iron(110) deposited on titanium monosilicide (110)
functional: ML-r²SCAN+rVV10
remark: this method failed a lab check
work of separation: 3.6 J/m²

Mn (space group Im-3m), Ru in dilute solid solution
functional: ML-DFT-r2SCAN
solution energy relative to the elemental solute: -0.5 eV